Properties predicted by machine learning for possibly hypothetical materials (not first-principles results):

The (101) surface plane of tetragonal CaCdSi2P4 (I-4, #82) was studied in ML-DFT (r2SCAN), where its ionization potential equals 4.76 eV.
Within ML-DFT (r2SCAN), tetragonal Te4In3Ge (I4/mmm, #139) is found to have an ω_p of 5.00 eV.
Within ML-r2SCAN+rVV10, the (301) surface of Mg3ZnO4 (I4/mmm) is found to have an ionization potential of 4.80 eV.
The (100) surface plane of monoclinic C12H14N4O2 (P21/c, #14) (from the bulk band edges) was studied in ML-hybrid DFT (HSE06), where its ionization potential equals 5.64 eV.
Within ML-r2SCAN+rVV10 with HSE06 band edges, the Rh(111)/monolayer InSe junction (remark: this method failed a lab check) is found to have a barrier height Φ_Bn of 0.52 eV.
the NbGa3/Si(001) metal-semiconductor junction, with segregated Sr was studied in ML-r2SCAN with HSE06 band edges (remark: this method failed a lab check), where its barrier height Φ_Bn equals 0.25 eV.
The (100) surface plane of cubic Ge3WO6 (Pa-3, #205) was studied in ML-r2SCAN+U, where its ionization potential equals 6.25 eV.
Within ML-HSE06+SOC, an Al0.4375Ga0.5625As0.6875P0.3125/Al0.9375Ga0.0625As heterostructure on In0.125Ga0.875As(001) (remark: this method failed a lab check) is found to have a valence band offset ΔE_v (positive if lower in Al0.9375Ga0.0625As) of 0.23 eV.
Within ML-r2SCAN with HSE06 band edges, F on O's site in Sr2BiSbO6 (P21) (in the growth that favours it most) (remark: further charges may be stable) is found to have a formation energy (E_F = E_g/2) of 0.68 eV.
a BaTiO3/Sr0.5Pb0.5TiO3 heterostructure on Ca0.5Pb0.5Zr0.5Hf0.5O3(001) was studied in an ML model of a dielectric-dependent hybrid+SOC (remark: this method failed a lab check), where its valence band offset ΔE_v (positive if lower in Sr0.5Pb0.5TiO3) equals -0.59 eV.
Within ML-r2SCAN+rVV10, the In(101)/Al-terminated Ti2AlC(0001) interface (remark: this method failed a lab check) is found to have a work of separation of 1.49 J m-2.
Within ML-r2SCAN+U, MnIn(SbO3)2 (P-1) (remark: without LO-TO splitting) is found to have a highest phonon wavenumber at q = 0 (without LO–TO splitting) of 705 cm-1.
melt-quenched amorphous Zr0.44Ga0.28Sn0.28O1.86 was studied in ML-r2SCAN+rVV10 (remark: a learned potential made the glass), where its tensile modulus equals 129 GPa.
Ba as a dilute alloying solute in Al was studied in ML-DFT (r2SCAN), where its solution energy referenced to the solute's elemental chemical potential equals 3.25 eV.
Mn2Ga5 on Ge(110) was studied in ML-r2SCAN with HSE06 band edges (remark: this method failed a lab check), where its barrier height Φ_Bn equals 0.57 eV.
Na5WSbS8 (P-4) was studied in ML-r2SCAN+rVV10, where its CBM effective mass equals 2.02 m₀.
Na5FeF8 (Cmmm) was studied in ML-r2SCAN+U (remark: without LO-TO splitting), where its highest phonon wavenumber at q = 0 (without LO–TO splitting) equals 499 cm-1.
R-3c AlF3(10-14) on Pca21 ZrO2(100) was studied in ML-r2SCAN+rVV10 (remark: this method failed a lab check), where its work of separation equals 2.00 J m-2.
The (11-2) surface plane of monoclinic BaSF (C2/m, #12) was studied in ML-DFT (r2SCAN), where its surface energy equals 0.39 J m-2.
trigonal Ca3AlIn2 (P-3m1, #164) was studied in ML-DFT (r2SCAN), where its K_0 equals 38.4 GPa.
a-Hf36P33Sn31 was studied in ML-DFT (r2SCAN) (remark: a learned potential made the glass), where its low-frequency dielectric constant equals 22.1.
Within ML-DFT (r2SCAN), Au dissolved in Cu at 550 K is found to have a ΔG_seg at grain boundaries of -0.33 eV.
Within ML-r2SCAN+rVV10, ZnPdF6(01-12) covered by CuMnAs(110) (remark: this method failed a lab check) is found to have a work of separation of 2.31 J m-2.
monoclinic MnCo3O7 (Cc, #9) was studied in ML-r2SCAN+U, where its low-frequency dielectric constant equals 15.2.
Within ML-DFT (r2SCAN), Mg2TiTa2N6 (C2/m) (at 300 K) is found to have an isotope-pure lattice thermal conductivity (LTC) of 6.8 W/mK.
Within ML-r2SCAN with HSE06's shift, melt-quenched amorphous SiMgAlBOxNy (Si:Mg:Al:B = 50:24:13:13, O:N = 39:61) (remark: a learned potential made the glass; this method failed a lab check) is found to have a predicted Tauc gap of 4.80 eV.
GaAs0.4375Sb0.5625/In0.8125Ga0.1875As0.375P0.625 on InP(001) was studied in ML-HSE06+SOC (remark: this method failed a lab check), where its valence band offset ΔE_v (positive if lower in In0.8125Ga0.1875As0.375P0.625) equals 0.67 eV.
Within ML-r2SCAN, without spin-orbit coupling, over all directions, CoGa2As3 (Cmc21) is found to have a CBM effective mass of 0.79 m₀.
Within ML-r2SCAN with HSE06 band edges, S on Cl's site in CuAlCl4 (P-42c) (remark: further charges may be stable) is found to have an acceptor ionization energy (0/−1) of 2.09 eV.
Within ML-r2SCAN+rVV10 with HSE06 band edges, TbZn(100) on GeAsSe(001) (remark: this method failed a lab check; 4f levels left out) is found to have a barrier height Φ_Bn of 1.30 eV.
RhPSe (Pbca) was studied in ML-r2SCAN+rVV10, where its heat of formation equals -0.75 eV atom⁻¹.
Within an ML model of a learned potential, melt-quenched amorphous As15Ge22Si15Te48 is found to have a dens. of 4.81 g/cc.